{"formula": "Tl10Cd4CoW3", "sg": "Pmm2", "xc": "ML-r²SCAN+rVV10", "estimated band gap [eV]": 0.00}
{"formula": "V4GaB7", "sg": "Cmcm", "case": "(010) surface", "xc": "ML-r²SCAN", "work function [eV]": 4.02}
{"formula": "Al2O3–Ta2O5–TiO2–HfO2 glass (45.1 mol% Al2O3, 18.9 mol% Ta2O5, 26.2 mol% TiO2, 9.8 mol% HfO2)", "xc": "ML-r²SCAN", "remark": "a learned potential made the glass", "static dielectric constant": 13.8}
{"formula": "NbPd3(001)/ZnGa2Te4(100) interface", "xc": "ML-r²SCAN+rVV10", "remark": "this method failed a lab check", "work of separation [J/m²]": 1.99}
{"formula": "Zr14Te73Se13 glass (at.%)", "xc": "ML-r²SCAN+rVV10", "remark": "a learned potential made the glass", "Young's modulus [GPa]": 21.4}
{"formula": "Ge3As4", "sg": "P-43m", "case": "at 300 K", "xc": "ML-r²SCAN+rVV10", "isotopically pure lattice thermal conductivity [W/(m K)]": 14.8}
{"formula": "Sr3Mg4Au4", "sg": "Immm", "xc": "ML-r²SCAN", "plasma frequency [eV]": 4.05}
{"formula": "Y3Ga4Si2", "sg": "C2/m", "xc": "ML-r²SCAN", "estimated band gap [eV]": 0.00}
{"formula": "Ru2B3(10-11) on NaInSe2(10-14)", "xc": "ML-r²SCAN+rVV10 with HSE06 band edges", "remark": "this method failed a lab check", "electron barrier [eV]": 0.12}
{"formula": "InP/CdSe0.1875S0.8125 heterojunction on InP(001)", "xc": "ML-HSE06 + SOC", "remark": "this method failed a lab check", "electron barrier from the first layer into the second [eV]": -0.22}
{"formula": "monolayer WSi2N4 on TaN(100)", "xc": "ML-r²SCAN+rVV10 with HSE06 band edges", "remark": "this method failed a lab check", "electron barrier [eV]": 0.09}
{"formula": "Mg9As2PN3", "sg": "P4/mmm", "xc": "ML-HSE06", "estimated band gap [eV]": 2.23}
{"formula": "LiZnP(110) on CuBSe2(101), coincidence cell 2", "xc": "ML-r²SCAN+rVV10 with HSE06 band edges", "valence offset (film less substrate) [eV]": 0.03}
{"formula": "yttrium niobate (YNbO4)", "sg": "I4_1/a", "case": "O-site Cl, in the growth that favours it most", "xc": "ML-r²SCAN with HSE06 band edges", "remark": "further charges may be stable", "formation energy with Fermi level in mid gap [eV]": 1.27}
{"formula": "AlO0.38N0.74 glass", "xc": "ML-r²SCAN+rVV10", "remark": "a learned potential made the glass", "Young's modulus [GPa]": 214}
{"formula": "Cs4RbPu3O12", "sg": "Immm", "xc": "ML-r²SCAN", "hole mass [m_e]": 5.2}